| Formula | Symmetry | Functional | Remark | Estimated bandgap [eV] |
|---|---|---|---|---|
| CrSmO4Br | C2/m | ML-DFT (r2SCAN) | 4f levels left out | 0.99 |